crystal & space group & theory & remark & result \\
\hline
MgDyNaSe$_{3}$ & P2$_{1}$/c & ML-r2SCANh & without LO-TO splitting & highest optical phonon frequency at Γ 271 1/cm \\
MgAsP & C2 & ML-HSE06 & - & predicted band gap 1.48 eV \\